compound & space group & method & remark & result \\
\hline
amorphous 64La$_2$O$_3$·36Ga$_2$O$_3$ & - & ML-r2SCAN+rVV10 & a learned potential made the glass & density 5.90 g/cm³ \\
monoclinic Rb$_3$YNp$_2$S$_6$ & C2/m, No. 12 & ML-DD-r2SCANH with spin-orbit coupling & - & predicted band gap E$_g$ 1.81 eV \\
In0.1875Ga0.8125As0.75P0.25/Al0.875Ga0.125As on GaAs0.4375P0.5625(001) & - & ML-HSE06+SOC & this method failed a lab check & hole barrier from the first layer into the second layer 0.45 eV \\
a-Sc$_{0.66}$Si$_{0.34}$O$_{1.215}$N$_{0.304}$ & - & an ML model of a learned potential & - & density 3.46 g/cm³ \\